Crystal, Symmetry, System, Theory, Remark, Result
Li16Ta2ON8, R-3, -, ML-r²SCAN, -, bulk modulus 83 GPa
Ba3MgTa2O9, C2, -, ML-HSE06, -, electronic permittivity 4.04
amorphous Ni42Si38Zr20 oxide, -, -, ML-r2SCAN+rVV10, a learned potential made the glass, Young's modulus 91 GPa
SmBi3O6, Ia-3, 300 K, ML-r²SCAN, -, isotopically pure lattice thermal conductivity 1.85 W/(m K)